Please note that all values here are machine-learned estimates of the indicated method's results, not actual calculations or measurements. Some random noise has been added.

Property: relaxed film-substrate work of separation; system: Au(001) deposited over 2.9 atoms of F per square nanometre on spinel-type MgGa2O4(001) (remark: not checked against measurements); estimated r2SCAN value: about 0.6 J/m².
Estimated HSE06 puts the binding energy (neutral pair relative to its separate neutral parts, positive if bound) for substitutional Co on the Ga site with Cl on the P sublattice as its nearest neighbour in zinc-blende GaP at 0.58 eV.
The entry for an overlayer of Ru(0001) on Zr-ended orthorhombic perovskite-type CaZrO3(010) with 1.2e15 atoms/cm² of F at the buried interface (remark: this method failed a lab check: a work of adhesion's change between two substrates) records the estimated r2SCAN+rVV10 work of separation (relaxed separated slabs minus the joined interface, per unit area, with the impurity on its preferred side) as about 1.8 J/m2.
Using estimated HSE06, we find that the pairing energy (isolated neutral defects minus neutral pair, positive if bound) for an interstitial S atom directly beside the Ta interstitial in silicon is 0.59 eV.
The estimated HSE06 result for the interstitial trapping energy of Mn at an interstitial site trapped by a vacancy decorated with four Zn on adjacent substitutional sites in silicon (remark: all defects neutral) is 1.8 eV.
Q: What is the estimated HSE06 pair binding strength (energy by which the neutral pair lies below its separate neutral constituents) for Si containing Ru substituting for Si and a single F interstitial as nearest neighbours? A: about 1.01 eV.
Result for an extra Pt atom between lattice sites trapped at the Si monovacancy in SiGe, ordered as zinc blende (the real alloy is random), estimated HSE06 level, neutral complex binding energy: about 3.6 eV.
Estimated best-site segregation energy for one Be atom in place of a host Ge atom sitting between the Pd2Si film and the Ge(111) surface (remark: an idealized interface) (estimated r2SCAN): -1.0 eV.
When a pair of adjacent defects in SiGe, ordered as zinc blende (the real alloy is random) comprising Ag at a site normally held by Si and the Sc-on-Ge substitution (remark: all defects neutral) is treated with estimated HSE06, the binding energy is 1.38 eV.
Here the work of separation (relaxed, with the impurity staying on whichever surface gives the lower energy) for a layer of Ir(111) on a substrate of ilmenite-type ZnTiO3(0001) with 10.1 S atoms per square nanometre sandwiched between them (remark: not checked against measurements) is given by estimated r2SCAN as 0.2 J/m2.
The estimated r2SCAN prediction for the interfacial segregation energy (energy at the preferred interface site, taking the semiconductor interior as zero) of interstitial Nb placed at the V5Si3-on-SiGe(110) interface (remark: an idealized interface) is -3.2 eV.
If estimated HSE06 is used for the Cr interstitial adjacent to the Cr_Al substitutional defect in AlN (remark: all defects neutral), the resulting defect-pair binding energy is about 1.8 eV.
Question: For one Sn atom in place of a host Si atom sitting between the Be (hcp) film and the Si(110) surface (remark: an idealized interface), what is the interface segregation energy (lowest-energy interface site minus semiconductor bulk site) in estimated r2SCAN? Answer: about -0.4 eV.
Next is As substituting for O in the first coordination shell of one F atom in an interstitial position in tetragonal SrTiO3, where estimated HSE06 puts the neutral-pair binding energy at about 1.5 eV.
Note on Nb(110) on YB-ended YB2(11-21) (aluminium diboride structure) with a sheet density of 3.1e14 N atoms per cm² where the two meet (remark: this method has passed no lab check, and failed one on pairs that react): relaxed work of separation (impurity left on the energetically preferred surface) with estimated r2SCAN+rVV10 is 3.54 J/m².
Q: What is the estimated r2SCAN relaxed film-substrate work of separation for a layer of Pt3Sn(111) on a substrate of rutile-type MgF2(101) with H at 3.0 atoms per nm² sandwiched between them (remark: not checked against measurements)? A: 0.1 J/m².
The predicted energy of segregation (dopant at the optimal interface site minus dopant in the semiconductor) for a single Zn atom replacing Si at the amorphous Al2Ti2O7/Si(001) interface (remark: an idealized interface; a learned potential made the glass), using estimated r2SCAN, is 0.1 eV.
The trap binding energy (last interstitial only, all species neutral, positive if trapped) obtained with estimated HSE06 for a vacancy with four Sb on neighbouring lattice sites in silicon with the W interstitial attached is about 0.97 eV.
